Estimated by a model fitted to DFT

formula, system, method, result
4H-SiC, nearest-neighbor pair of interstitial oxygen and a Na_i interstitial, ML-predicted HSE06, neutral-state association energy 0.73 eV
rhombohedral LaAlO3, Nb on Al's site next to P on Al's site, surrogate HSE06, pair binding energy (Nb_Al(0) + P_Al(-1) → Nb_Al–P_Al(-1)) 0.45 eV